Estimated by a model fitted to DFT

{"compound": "cubic indium phosphide", "space_group": "F-43m", "system": "Hf substituting for In adjacent to Zn substituting for In", "method": "surrogate HSE06", "binding energy (positive if they attract) (Hf_In(+1) + Zn_In(-1) → Hf_In–Zn_In(0)) [eV]": 0.3}
{"compound": "2H-molybdenum disulphide", "system": "Hf substituting for Mo adjacent to Lu substituting for Mo", "method": "ML-HSE06", "binding energy (positive if they attract) (Hf_Mo(-2) + Lu_Mo(-1) → Hf_Mo–Lu_Mo(-3)) [eV]": -0.82}
{"compound": "α-gallium nitride", "system": "As substituting for Ga adjacent to Be substituting for Ga", "method": "ML-HSE06", "binding energy (positive if they attract) (As_Ga(+2) + Be_Ga(-1) → As_Ga–Be_Ga(+1)) [eV]": 1.03}
{"compound": "zinc-blende cadmium telluride", "space_group": "F-43m", "system": "Fe substituting for Cd adjacent to an interstitial Be atom", "method": "ML-HSE06", "binding energy (positive if they attract) (Fermi level at the conduction band's bottom) [eV]": 0.34}